Machine-learning estimates, not calculations

ML-r2SCAN+rVV10 predicts that Ni3S2(10-11) (R32) on a BaCu2O2(001) (I4_1/amd) substrate (remark: this method failed a lab check: work of separation) has a work of separation of 1.5 J m⁻².
ML-r2SCAN+rVV10 predicts that Fe3O4(100) (Fd-3m) on an AlInP2(001) (P-4m2) [zincblende (100)] substrate (remark: this method failed a lab check: work of separation) has a work of separation of 1.24 J m⁻².
ML-r2SCAN+rVV10 gives NiO(100) (Fm-3m) on a BaZrO3(110) (Pm-3m) substrate a work of separation of 0.97 J m⁻².
ML-r2SCAN+rVV10 gives RuB2(001) (Pmmn) on a BaI2(001) (Pnma) substrate (remark: this method failed a lab check: work of separation) a work of separation of 1.03 J m⁻².
ML-r2SCAN+rVV10 gives Cu(001) on ReO3(110) (rhenium trioxide structure) (remark: this method has passed no lab check, and failed one on pairs that react) a work of separation of 1.06 J m⁻².
ML-r2SCAN+rVV10 gives ZrSi(001) (Cmcm) on a Mo3Si(110) (Pm-3n) substrate a work of separation of 3.83 J m⁻².
ML-r2SCAN+rVV10 gives Ir3Si4(100) (Pnma) on a LaSF(001) (P4/nmm) substrate (remark: this method failed a lab check: work of separation) a work of separation of 1.02 J m⁻².
ML-r2SCAN+rVV10 predicts that Ga2O3(01-12) (R-3c) on a Pb2ZrTiO6(110) (I4mm) [perovskite (100)] substrate has a work of separation of 1.29 J m⁻².
ML-r2SCAN+rVV10 predicts that Fm-3m ThN(100) on Fm-3m Pd(110) has a work of separation of 3.81 J m⁻².
ML-r2SCAN+rVV10 predicts that SiO2(01-11) (P3_221) on a BaHI(001) (P4/nmm) substrate has a work of separation of 0.56 J m⁻².
ML-r2SCAN+rVV10 predicts that Nb(111) (Im-3m) on a ZrGe(001) (Pnma) substrate has a work of separation of 3.29 J m⁻².
ML-r2SCAN+rVV10 predicts that P-3m1 Sc2C(0001) on P-1 Ca2V2O7(001) (remark: this method failed a lab check: work of separation) has a work of separation of 2.73 J m⁻².
ML-r2SCAN+rVV10 predicts that La2Si2O7(011) (P2_1/c) on a Rb2S(110) (Fm-3m) substrate has a work of separation of 1 J m⁻².
ML-r2SCAN+rVV10 predicts that the Nb(110)/thortveitite-structured Sc2Si2O7(110) interface (remark: this method failed a lab check: a work of adhesion's change between two substrates) has a work of separation of 1.52 J m⁻².
ML-r2SCAN+rVV10 gives Nd(0001) (P6_3/mmc) on a GaN(110) (F-43m) substrate (remark: this method failed a lab check: work of separation) a work of separation of 2.61 J m⁻².
ML-r2SCAN+rVV10 gives NbRh3(110) (Pm-3m) on a Zr5Te4(100) (I4/m) substrate a work of separation of 2.49 J m⁻².